# Learned estimates of DFT results (not simulated directly)

According to ML-r²SCAN+rVV10, 65.9HfO2–25.9SiO2–8.1La2O3 glass (mol%) (remark: a learned potential made the glass) has a Young modulus of 112 GPa.
At the ML-r²SCAN level, amorphous Fe57Zr24Si13P6 (remark: a learned potential made the glass; the modulus is about 15% above a fully relaxed glass's) shows a Young modulus of 130 GPa.
According to ML-r²SCAN+rVV10, Ge20Te51S29 glass (remark: a learned potential made the glass) has a Young modulus of 18.4 GPa.
At the ML-r²SCAN+rVV10 level, amorphous Si62Ge22Ti16 oxide (remark: a learned potential made the glass) shows a Young modulus of 58 GPa.
According to ML-r²SCAN+rVV10, Si0.62W0.38O1.913N0.311 glass (remark: a learned potential made the glass) has a Young modulus of 64 GPa.
At the ML-r²SCAN+rVV10 level, P46Sb9Se45 glass (remark: a learned potential made the glass) shows a Young modulus of 18.2 GPa.
At the ML-r²SCAN level, glassy Fe61Co19Ta14B6 (remark: a learned potential made the glass; the modulus is about 15% above a fully relaxed glass's) shows a Young modulus of 156 GPa.
At the ML-r²SCAN+rVV10 level, Ga31In22As18Te29 glass (remark: a learned potential made the glass) shows a Young modulus of 43.6 GPa.
According to ML-r²SCAN+rVV10, Ge24As9Te54S13 glass (remark: a learned potential made the glass) has a Young modulus of 20.3 GPa.
According to ML-r²SCAN+rVV10, 52ZnO–48HfO2 glass (mol%) (remark: a learned potential made the glass) has a Young modulus of 118 GPa.
At the ML-r²SCAN+rVV10 level, amorphous Sb39Sc15Se46 (remark: a learned potential made the glass) shows a Young modulus of 29.4 GPa.
According to ML-r²SCAN+rVV10, 54.3ZnO–23.5B2O3–22.2MgO glass (mol%) (remark: a learned potential made the glass) has a Young modulus of 81 GPa.
According to ML-r²SCAN+rVV10, amorphous B63In15Sn12Cu10 oxide (remark: a learned potential made the glass) has a Young modulus of 66 GPa.
According to ML-r²SCAN, glassy Fe63Co26B11 (remark: a learned potential made the glass; the modulus is about 15% above a fully relaxed glass's) has a Young modulus of 160 GPa.
According to ML-r²SCAN+rVV10, 78HfO2–12MgO–10WO3 glass (mol%) (remark: a learned potential made the glass) has a Young modulus of 128 GPa.
At the ML-r²SCAN+rVV10 level, Al0.73Zr0.27O1.515N0.08 glass (remark: a learned potential made the glass) shows a Young modulus of 153 GPa.
At the ML-r²SCAN+rVV10 level, amorphous Co63Te25Ca12 oxide (remark: a learned potential made the glass) shows a Young modulus of 72 GPa.
According to ML-r²SCAN+rVV10, 54.2SnO2–41.7MgO–4.2Al2O3 glass (mol%) (remark: a learned potential made the glass) has a Young modulus of 132 GPa.
According to ML-r²SCAN+rVV10, B71H18N11 glass (ρ = 2.025 g/cm³) (remark: a learned potential made the glass) has a Young modulus of 217 GPa.
At the ML-r²SCAN+rVV10 level, amorphous Zr35La27Al25Hf13 oxide (remark: a learned potential made the glass) shows a Young modulus of 117 GPa.
According to ML-r²SCAN+rVV10, amorphous Nb61Te39 oxide (remark: a learned potential made the glass) has a Young modulus of 60 GPa.
At the ML-r²SCAN+rVV10 level, amorphous Al54Fe39Zr7 oxide (remark: a learned potential made the glass) shows a Young modulus of 133 GPa.
According to ML-r²SCAN+rVV10, 92.5TiO2–7.5P2O5 glass (mol%) (remark: a learned potential made the glass) has a Young modulus of 103 GPa.
At the ML-r²SCAN+rVV10 level, C91Si9 glass (ρ = 2.062 g/cm³) (remark: a learned potential made the glass) shows a Young modulus of 205 GPa.
At the ML-r²SCAN+rVV10 level, Ge27Ga15Si25Se33 glass (remark: a learned potential made the glass) shows a Young modulus of 62 GPa.
According to ML-r²SCAN+rVV10, Al40S60 glass (remark: a learned potential made the glass) has a Young modulus of 49.1 GPa.
According to ML-r²SCAN+rVV10, amorphous Sr88Ti12 oxide (remark: a learned potential made the glass) has a Young modulus of 54 GPa.
At the ML-r²SCAN+rVV10 level, 52.1La2O3–34.7TiO2–13.2Nb2O5 glass (mol%) (remark: a learned potential made the glass) shows a Young modulus of 86 GPa.
At the ML-r²SCAN+rVV10 level, amorphous Si84Co16 oxide (remark: a learned potential made the glass) shows a Young modulus of 65 GPa.
At the ML-r²SCAN level, Ti45Si42Ni13 glass (remark: a learned potential made the glass; the modulus is about 15% above a fully relaxed glass's) shows a Young modulus of 157 GPa.
According to ML-r²SCAN, glassy Fe63B25Ta3W9 (remark: a learned potential made the glass; the modulus is about 15% above a fully relaxed glass's) has a Young modulus of 195 GPa.
At the ML-r²SCAN+rVV10 level, 75TeO2–25SiO2 glass (mol%) (remark: a learned potential made the glass) shows a Young modulus of 49.0 GPa.